Surrogate-model predictions

Formula & Space group & System & Functional & Remark & Result \\
\hline
tetragonal SrTiO3 & - & single B atom replacing Sr immediately neighbouring the Cl_O substitutional defect & estimated HSE06 & shallow levels aren't counted & location of ε(+2/0) above the valence band edge 3.13 eV \\
2H-WS2 & - & substitutional Mo on the W site in the first coordination shell of the B_W substitutional defect & ML-predicted HSE06 & - & binding energy in the neutral charge state 0.01 eV \\
alpha-Al2O3 & - & Ge_Al substitutional defect in the first coordination shell of one Cu atom in an interstitial position & ML-HSE06 & shallow levels aren't counted & energy of the +4/+3 transition above the valence band top 0.25 eV \\
4H-SiC & - & Al at a site normally held by Si directly beside Co substituting for Si & ML-HSE06 & - & binding energy with pair and constituents neutral 1.03 eV \\
HfSiO4 & - & Nb_i carrying total charge +2, zircon-type & estimated r2SCAN & - & migration enthalpy 0.53 eV \\
monoclinic ZrO2 & - & substitutional Sb on the Zr site paired with one La atom in place of a host Zr atom at nearest-neighbour distance & ML-predicted HSE06 & shallow levels aren't counted & location of ε(0/-2) above the valence band edge 3.78 eV \\
BeO & P63mc & mobile interstitial Sb in the +1 charge state, wurtzite & ML-predicted HSE06 & - & long-range migration barrier 1.44 eV \\
Hf0.5Zr0.5O2 in hafnia's polar orthorhombic form, with Hf and Zr in alternate (001) planes & - & Na on the Hf site next to interstitial Mn & ML-predicted HSE06 & shallow levels aren't counted & charge transition level (-1/-2) below the conduction band minimum 2.06 eV \\
silicon & - & Cu_i defect as a nearest neighbour of a single O interstitial & estimated HSE06 & - & complex binding energy for total charge +1 0.28 eV \\
polar orthorhombic HfO2 & - & Cr on interstitial sites, q = +6 & ML-HSE06 & - & energy barrier for diffusion (excluding formation) 2.4 eV \\
wurtzite GaN & - & substitutional yttrium on the gallium sublattice beside substitutional arsenic on the nitrogen sublattice & ML-HSE06 & - & binding energy (attraction positive) for As_N(0) + Y_Ga(0) → As_N–Y_Ga(0) -0.37 eV \\
α-quartz SiO2 & - & F_O-Se_O complex & estimated HSE06 & shallow levels aren't counted & transition level above valence band (+1/-1) 5.01 eV \\